Learned estimates of DFT results for possibly hypothetical materials (not first-principles results):

- Y7Hg2Te2 in Imm2, (001) surface: ML-r2SCAN+rVV10 work function φ 3.15 eV